Neural-network predictions for real and hypothetical materials:

WFe3B4 in P-4m2 / ML-DFT-r2SCAN / predicted Eg^SOC: 0.00 eV